Surrogate-model predictions

{"compound": "beta-Ga2O3", "system": "Hf_Ga-Mo_Ga pair", "method": "ML-HSE06", "neutral complex dissociation energy [eV]": 0.07}
{"compound": "3C-SiC", "system": "As_C + V_C complex, q = -1", "method": "estimated r2SCAN", "migration barrier [eV]": 4.2}
{"compound": "θ-Al2O3", "system": "nearest-neighbor pair of rhenium replacing an aluminum atom and bromine on the oxygen site", "method": "estimated HSE06", "binding energy of the neutral pair [eV]": 2.16}
{"compound": "polar orthorhombic HfO2", "system": "Ca substituting for Hf in the first coordination shell of the Be_Hf substitutional defect", "method": "ML-HSE06", "remark": "shallow levels aren't counted", "energy of the 0/-1 transition above the valence band top [eV]": 1.38}
{"compound": "wurtzite GaN", "space_group": "P63mc", "system": "complex of silicon on the nitrogen site and a Cu_i interstitial", "method": "surrogate HSE06", "fixed-charge binding energy for Si_N(-1) + Cu_i(+1) → Si_N–Cu_i(0) [eV]": 1.17}
{"compound": "m-zirconia", "system": "substitutional carbon on the oxygen site complexed with vanadium in an interstitial position", "method": "surrogate hybrid DFT (HSE06)", "remark": "shallow levels aren't counted", "(-/2-) thermodynamic transition level above the valence band edge [eV]": 4.87}
{"compound": "silicon-I", "system": "gold substitutional complexed with a vanadium substitutional", "method": "ML-estimated hybrid DFT (HSE06)", "remark": "shallow levels aren't counted", "trap level E_t − E_v (+/0) [eV]": 0.08}
{"compound": "alpha-quartz SiO2", "system": "complex of gallium in place of one silicon atom and a hydrogen interstitial", "method": "ML-estimated HSE06", "fixed-charge binding energy for Ga_Si(-1) + H_i(-1) → Ga_Si–H_i(-2) [eV]": -0.81}